Surrogate-model predictions

| formula | symmetry | system | theory | remark | result |
|---|---|---|---|---|---|
| wurtzite GaN | P63mc | Sn on Ga's site next to Y on Ga's site | ML-estimated HSE06 | - | energy gain upon Sn_Ga(+1) + Y_Ga(0) → Sn_Ga–Y_Ga(+1) -0.03 eV |
| diamond-cubic Ge | Fd-3m | N in place of one Ge atom paired with a N_i interstitial | ML-predicted HSE06 | - | binding energy, neutral complex from neutral partners 2.08 eV |
| 4H-SiC | - | Si monovacancy and Y substituting for Si side by side | ML-HSE06 | - | charge-conserving binding energy for Y_Si(-1) + v_Si(-1) → Y_Si–v_Si(-2) 0.17 eV |
| HfO2 | Pca21 | first-neighbour pair formed by an extra C atom between lattice sites and Be substituting for Hf | ML-estimated HSE06 | shallow levels aren't counted | +2/0 level relative to the VBM 3.6 eV |
| zinc-blende GaAs | F-43m | nearest-neighbor pair of a Ni interstitial and interstitial Co | ML-HSE06 | - | binding energy evaluated at the conduction band's bottom 0.16 eV |
| Al2O3 | R-3c | Re migration by the vacancy mechanism, corundum, on Al's site, paired with a vacancy of Al, charge +1 | ML-HSE06 | - | migration enthalpy 3.17 eV |
| m-ZrO2 | - | C_O-Mn_Zr pair | estimated HSE06 | - | binding energy associated with C_O(+6) + Mn_Zr(-2) → C_O–Mn_Zr(+4) 3.7 eV |
| α-quartz SiO2 | - | C-on-O substitution next to Sb substituting for Si | surrogate HSE06 | shallow levels aren't counted | (+2/+1) level measured from the valence band maximum 1.24 eV |
| diamond | - | Cl on C's site next to Zn on C's site | surrogate HSE06 | shallow levels aren't counted | +1/0 transition level relative to the CBM (downward) 2.83 eV |
| zinc-blende InP | - | nearest-neighbour configuration of Ta substituting for In and the Sr-on-In substitution | ML-predicted HSE06 | - | binding energy for all-neutral constituents 1.63 eV |
| wurtzite AlN | P63mc | La_Al-Na_i complex | ML-predicted HSE06 | shallow levels aren't counted | transition level above valence band (+2/+1) 0.17 eV |